Surrogate-model predictions

We ran ML-r2SCAN+rVV10 on the CaTiO3(100)/Sr(001) interface (remark: this method failed a lab check: a work of adhesion's change between two substrates) and found that its W_sep is 0.97 J/m^2.

When the RuB2(210)/TiN(001) interface is calculated with ML-r2SCAN+rVV10 (remark: this method has passed no lab check, and failed one on pairs that react), the W_sep is 1.85 J/m^2.

We ran ML-r2SCAN+rVV10 on Mo2GaC(10-10) grown on hexagonal Si3N4(11-20) (remark: this method failed a lab check: work of separation) and found that its W_sep is 3.33 J/m^2.

We ran ML-r2SCAN+rVV10 on MgCl2(0001) grown on BeSiN2(100) and found that its W_sep is 0.32 J/m^2.